Machine-learning estimates, not calculations

ML-estimated r²SCAN+rVV10 predicts that cubic V (110) on an orthorhombic Fe3Al2Si4 (010) substrate has an ideal work of separation of 3.82 J/m^2. ML-estimated r²SCAN+rVV10 predicts that orthorhombic PtGe2 (110) on a tetragonal In (110) substrate has an ideal work of separation of 1.24 J/m^2. ML-estimated r²SCAN+rVV10 gives hexagonal YGa2 (11-20) on a monoclinic NbSb2 (001) substrate an ideal work of separation of 2.27 J/m^2. ML-estimated r²SCAN+rVV10 gives hexagonal PtSn (10-11) on a trigonal SnSe2 (0001) substrate (remark: this method failed a lab check: work of separation) an ideal work of separation of 1.09 J/m^2. ML-estimated r²SCAN+rVV10 predicts that orthorhombic TaB (010) on a tetragonal Ca4As2O (001) substrate (remark: this method failed a lab check: work of separation) has an ideal work of separation of 1.85 J/m^2. ML-estimated r²SCAN+rVV10 gives rhombohedral Pd20Te7 (11-20) on a rhombohedral Bi2Te3 (0001) substrate (remark: this method failed a lab check: work of separation) an ideal work of separation of 0.82 J/m^2. ML-estimated r²SCAN+rVV10 predicts that P4/nmm SmSF(001) on R-3 Ba2BiSbO6(01-12) has an ideal work of separation of 0.57 J/m^2. ML-estimated r²SCAN+rVV10 predicts that Pm-3m NdB6(111) on P63/mmc MoS2(0001) (remark: this method failed a lab check: work of separation) has an ideal work of separation of 0.44 J/m^2. ML-estimated r²SCAN+rVV10 gives P63/m Nb3Se4(11-20) on Fm-3m Rh(111) an ideal work of separation of 1.97 J/m^2. ML-estimated r²SCAN+rVV10 predicts that P63/m Nb3Se4(10-10) on Pm-3m KMgF3(110) (remark: this method failed a lab check: work of separation) has an ideal work of separation of 0.71 J/m^2. ML-estimated r²SCAN+rVV10 predicts that cubic Fe3Si (100) on a hexagonal PtSn (10-11) substrate has an ideal work of separation of 3.63 J/m^2. ML-estimated r²SCAN+rVV10 gives hexagonal Ru (10-11) on a cubic YbHg (110) substrate an ideal work of separation of 3.19 J/m^2. ML-estimated r²SCAN+rVV10 predicts that hexagonal Hf2S (10-12) on a cubic Ag (100) substrate has an ideal work of separation of 2.52 J/m^2. ML-estimated r²SCAN+rVV10 predicts that the interface between Rh (001) and MgF2 (101) (rutile type) (remark: this method failed a lab check: a work of adhesion's change between two substrates) has an ideal work of separation of 0.75 J/m^2. ML-estimated r²SCAN+rVV10 gives Fm-3m Ag(100) on P63/mmc MoS2(0001) (remark: this method failed a lab check: work of separation) an ideal work of separation of 0.81 J/m^2. ML-estimated r²SCAN+rVV10 predicts that rhombohedral Ti5Al2C3 (0001) on an orthorhombic Pd3S (111) substrate has an ideal work of separation of 4.52 J/m^2. ML-estimated r²SCAN+rVV10 predicts that hexagonal Co (10-11) on a cubic Sc3InN (100) substrate has an ideal work of separation of 3.22 J/m^2. ML-estimated r²SCAN+rVV10 predicts that I4/mcm Hf2Ge(112) on C2/c Ta2O5(100) (remark: this method failed a lab check: work of separation) has an ideal work of separation of 2.24 J/m^2. ML-estimated r²SCAN+rVV10 predicts that hexagonal Ti2AlC (0001) on a tetragonal Mg2NF (101) substrate (remark: this method failed a lab check: work of separation) has an ideal work of separation of 1.39 J/m^2. ML-estimated r²SCAN+rVV10 predicts that the interface between Ce (001) and V2C (110) (ζ-Fe2N type) (remark: this method has passed no lab check, and failed one on pairs that react) has an ideal work of separation of 3.37 J/m^2. ML-estimated r²SCAN+rVV10 gives cubic LaSn3 (110) on a tetragonal WB (001) substrate an ideal work of separation of 2.07 J/m^2. ML-estimated r²SCAN+rVV10 predicts that cubic Ir (111) on a hexagonal Nb3Se4 (10-10) substrate has an ideal work of separation of 2.34 J/m^2. ML-estimated r²SCAN+rVV10 gives tetragonal WSi2 (001) on a tetragonal VNi3 (001) substrate an ideal work of separation of 4.66 J/m^2. ML-estimated r²SCAN+rVV10 predicts that cubic AcH2 (111) on a cubic Pt (111) substrate has an ideal work of separation of 3.66 J/m^2. ML-estimated r²SCAN+rVV10 gives orthorhombic Cs2P3 (111) on an orthorhombic AgCuS (100) substrate an ideal work of separation of 0.48 J/m^2. ML-estimated r²SCAN+rVV10 predicts that cubic TiC (100) on a hexagonal Ti2AlC (0001) substrate has an ideal work of separation of 4.1 J/m^2. ML-estimated r²SCAN+rVV10 predicts that rhombohedral CuFeO2 (01-12) on a cubic BaSnO3 (100) substrate has an ideal work of separation of 1.84 J/m^2. ML-estimated r²SCAN+rVV10 gives Re(0001) on CaCO3(10−14) (calcite structure) (remark: this method failed a lab check: a work of adhesion's change between two substrates) an ideal work of separation of 0.97 J/m^2. ML-estimated r²SCAN+rVV10 gives tetragonal NbPd3 (101) on a tetragonal FePt (001) substrate an ideal work of separation of 5.11 J/m^2. ML-estimated r²SCAN+rVV10 predicts that tetragonal Co2B (110) on a tetragonal TiSb2 (101) substrate has an ideal work of separation of 3.52 J/m^2. ML-estimated r²SCAN+rVV10 predicts that monoclinic Ta2O5 (100) on a hexagonal AlN (11-20) substrate has an ideal work of separation of 2.77 J/m^2. ML-estimated r²SCAN+rVV10 gives orthorhombic AuSn4 (001) on a tetragonal Sn (101) substrate an ideal work of separation of 0.99 J/m^2.